{"compound": "Hg2CaZnBr8", "space_group": "R3m, no. 160", "method": "ML-r2SCAN+rVV10", "ΔE_f [eV atom⁻¹]": -1.0}
{"compound": "C14H12N2O4SMn", "space_group": "P-1, no. 2", "method": "ML-r2SCAN+rVV10", "m_h [m_0]": 21}
{"compound": "LuY3O6", "space_group": "C2, no. 5", "method": "ML-r2SCAN meta-GGA", "optical permittivity ε_opt": 3.8}
{"compound": "interface of In0.0625Ga0.9375P0.125Sb0.875 with Al0.125In0.875As, strained to GaSb (001)", "method": "ML-HSE06+SOC", "remark": "this method failed a lab check", "E_v(first layer) - E_v(second layer) [eV]": 0.6}
{"compound": "C5H9NS2", "space_group": "P-1, no. 2", "system": "(10-1)-oriented surface", "method": "ML-r2SCAN+rVV10", "valence band maximum below the vacuum level [eV]": 5.0}
{"compound": "Ti6Mn3Cr5Fe10", "space_group": "Cmcm, no. 63", "method": "ML-r2SCAN meta-GGA", "predicted band-gap energy [eV]": 0.0}
{"compound": "NdInI3", "space_group": "C2/m, no. 12", "method": "ML-r2SCAN+rVV10", "isotopically pure average lattice thermal conductivity at 300 K (r2SCAN, BTE) [W/m-K]": 0.4}
{"compound": "TiTe2/1L TiS3 contact", "method": "ML-r2SCAN+rVV10 with HSE06 band edges", "remark": "this method failed a lab check", "E_c − E_F at the interface [eV]": 0.4}
{"compound": "RbBa2SiO4F", "space_group": "I4/mcm, no. 140", "system": "vacant barium site", "method": "ML-HSE06 hybrid DFT", "remark": "further charges may be stable", "E(+/0) - E_VBM [eV]": 0.4}
{"compound": "Ca3O2(AsO4)", "space_group": "Cmc21, no. 36", "method": "ML-HSE06 hybrid DFT", "optical permittivity ε_opt": 3.2}
{"compound": "GdBi3O6", "space_group": "Pnna, no. 52", "method": "ML-r2SCAN+rVV10", "ΔE_f [eV atom⁻¹]": -1.9}
{"compound": "a-ZrO2–crystalline Os3HfC4 interface", "method": "ML-r2SCAN meta-GGA", "remark": "a learned potential made the glass; this method failed a lab check", "effective work function [eV]": 4.2}